Task: estimate the ML-r2SCAN+rVV10 result for P42/mnm MoO2(001) on Cmc21 SrBi2Ta2O9(100) (remark: this method failed a lab check).
Answer: work of separation 1.98 J/m^2

Task: estimate the ML-r2SCAN+rVV10 with HSE06 band edges result for ML HfSe2 contacted by NiTe2 (remark: this method failed a lab check).
Answer: n-type Schottky barrier 0.25 eV

Q: What does ML-DFT-r2SCAN give for VNb2Ti in I4/mmm, #139?
A: The shear modulus μ is 28.7 GPa.

Q: What does ML-r2SCAN+rVV10 with HSE06 band edges give for Pm-3m Sc3InN(100) on Ibam SiSe2(010) (remark: this method failed a lab check)?
A: The n-type Schottky barrier is 1.08 eV.

Q: What does ML-DFT-r2SCAN give for a (01-15)-oriented SnInNi3S2 surface in R-3m, #166?
A: The surface energy per unit area is 0.78 J/m^2.

Task: estimate the ML-r2SCAN+rVV10 with HSE06 band edges result for hexagonal TaSi2(0001) on top of PaSe(0001) (P6_3/mmc) (remark: this method failed a lab check).
Answer: n-type Schottky barrier 0.60 eV

Q: What does ML-RPBE give for the (110) surface of Fe11Si5 in Pm-3m?
A: The DFT (RPBE) adsorption energy for N* is -0.79 eV.

Q: What does ML-DFT-r2SCAN give for Pd5ScTe in P4/mmm, #123?
A: The bulk modulus K is 136 GPa.

Task: estimate the ML-DFT-r2SCAN result for the AlN(0001)–Mo3P interface.
Answer: interface energy E_int 2.31 J/m^2

Task: estimate the ML-DFT-r2SCAN result for Zn2RhY in P4/mmm, #123.
Answer: estimated band gap 0.00 eV

Task: estimate the ML-r2SCAN+rVV10 result for Sn3Se5 in P-6m2, #187.
Answer: bulk modulus K 32.2 GPa

Task: estimate the ML-r2SCAN+rVV10 with HSE06 band edges result for the Au(111)/CaZrO3(001) interface.
Answer: n-type Schottky barrier 2.66 eV

Q: What does ML-DFT-r2SCAN give for a-Si0.61Al0.26Sc0.13O1.597N0.139 (remark: a learned potential made the glass)?
A: The estimated electronic gap counting tail states is 3.72 eV.

Q: What does ML-DFT-HSE06 give for AlTlMgSiAs4 in I-4, #82?
A: The estimated band gap is 1.43 eV.

Task: estimate the ML-DFT-r2SCAN result for the AlN(10-10)–HfSi interface.
Answer: interface energy E_int 2.28 J/m^2

Q: What does ML-DFT-r2SCAN give for a (0001)-oriented Nb3NiSe6 surface in P6_322, #182?
A: The surface energy per unit area is 0.44 J/m^2.

Task: estimate the ML-r2SCAN+rVV10 result for hexagonal Nb2AlC(0001)/orthorhombic SrCO3(100) (remark: this method failed a lab check).
Answer: work of separation 1.20 J/m^2

Task: estimate the ML-DFT-r2SCAN result for a neutral Ni vacancy in Al6Ni9Si10 in R3m, #160 (μ_Ni at the Ni-rich limit).
Answer: formation enthalpy 0.84 eV

Q: What does ML-DFT-r2SCAN give for a (0001)-oriented Ca5C2N6 surface in P-3m1, #164?
A: The E_vac − E_VBM is 3.83 eV.

Q: What does ML-DFT-r2SCAN give for a neutral Ga vacancy in Sr4Ga2O7 in P21/c (Ga-rich)?
A: The formation enthalpy is 7.20 eV.

Q: What does ML-DFT-HSE06 give for amorphous Si83Y13Al4 oxynitride with 23% N (remark: a learned potential made the glass)?
A: The estimated electronic gap counting tail states is 4.75 eV.

Task: estimate the ML-DFT-r2SCAN result for a neutral N vacancy in ZrAc2P2N6 in R-3m, #166 (μ_N at the N-rich limit).
Answer: formation enthalpy 2.96 eV

Task: estimate the ML-r2SCAN+rVV10 result for amorphous 91Sc2O3-9B2O3 (mol%) (remark: a learned potential made the glass).
Answer: mass density (ρ) 3.70 g cm⁻³

Task: estimate the ML-DFT-r2SCAN result for Zr15GeO32 in P1, #1.
Answer: isotope-pure κph at room temperature, averaged over directions (BTE, r2SCAN) 5.0 W/(m K)

Task: estimate the ML-r2SCAN+U result for Cr2FeRaO8 in C2/m, #12.
Answer: conduction-band effective mass 2.41 m_0

Task: estimate the ML-DFT-r2SCAN result for Al8Zn3Ca3 in Immm, #71.
Answer: heat of formation -0.26 eV atom⁻¹

Q: What does ML-DFT-r2SCAN give for the (111) surface of Li2SiPt in F-43m?
A: The H2O adsorption energy using the regularized-restored SCAN (r²SCAN) functional is -0.73 eV.

Q: What does ML-r2SCAN with HSE06 band edges give for N on the O site in MoSrO4 in I4_1/a, #88 (in the growth environment that most promotes this defect) (remark: further charges may be stable)?
A: The defect formation enthalpy with the Fermi energy at midgap is 2.45 eV.

Q: What does ML-DFT-r2SCAN give for amorphous 57ZrO2-22HfO2-21PbO (mol%) (remark: a learned potential made the glass)?
A: The εs is 22.8.

Task: estimate the ML-GW (G0W0 from r2SCAN) result for W2ZrO8 in P-3m1, #164.
Answer: estimated band gap 5.91 eV

Task: estimate the ML-r2SCAN+rVV10 with HSE06 band edges result for Co(0001) on HfO2(111) (baddeleyite structure).
Answer: n-type Schottky barrier 1.90 eV

Q: What does ML-DFT-r2SCAN give for MgSi3 in Pbcm?
A: The shear modulus μ is 41.9 GPa.